Estimated by a model fitted to DFT

1. HfO2 [Pca21], N on O's site next to interstitial Cu: ML-predicted HSE06 (remark: shallow levels aren't counted) thermodynamic +3/+2 level above the valence band 1.35 eV
2. SiC, As_Si–V_Si pair in charge state 0, 4H: ML-predicted r2SCAN migration energy 4.64 eV